monoclinic ordered K₀.₅Na₀.₅AlTeS (space group C2/c, monoclinic)
functional: ML-r2SCAN+rVV10
Young's modulus of elasticity: 28.8 GPa

tetragonal ordered Hg₀.₅Mg₀.₅S (space group P4̄m2, tetragonal)
functional: ML-DFT (r2SCAN)
Young's modulus of elasticity: 48.9 GPa

tetragonal In₅IrZn (space group P4/mmm, tetragonal)
functional: ML-DFT (r2SCAN)
Young's modulus of elasticity: 39.6 GPa

AlVInPO8 (space group P3m1)
functional: ML-DFT (r2SCAN)
Young's modulus of elasticity: 131 GPa

Al6Cu2Pd9Au4 (space group P21/m)
functional: ML-DFT (r2SCAN)
Young's modulus of elasticity: 131 GPa

Re2AlP3 (space group P4mm)
functional: ML-DFT (r2SCAN)
Young's modulus of elasticity: 326 GPa

trigonal Pt₄Rh₂V (space group P3̄1m, trigonal)
functional: ML-DFT (r2SCAN)
Young's modulus of elasticity: 287 GPa

orthorhombic BHf₄N₂ (space group Cmcm, orthorhombic)
functional: ML-r2SCAN+rVV10
Young's modulus of elasticity: 339 GPa

AgMgBr3 (space group P21/m)
functional: ML-r2SCAN+D4
Young's modulus of elasticity: 19.1 GPa

tetragonal GeMg₂Rh₅Si₂ (space group P4/mbm, tetragonal)
functional: ML-DFT (PBEsol)
Young's modulus of elasticity: 206 GPa

rhombohedral La₆MoO₁₂ (space group R3̄, rhombohedral)
functional: ML-r2SCAN+rVV10
Young's modulus of elasticity: 144 GPa

RbY(SO3)Cl2 (space group P-1)
functional: ML-DFT (r2SCAN)
Young's modulus of elasticity: 25.9 GPa